Estimated by a model fitted to DFT

Formula, Theory, Interfacial work of separation [J/m^2]
BaPd(010)/TiGa3(101) interface, estimated r2SCAN+rVV10, 1.6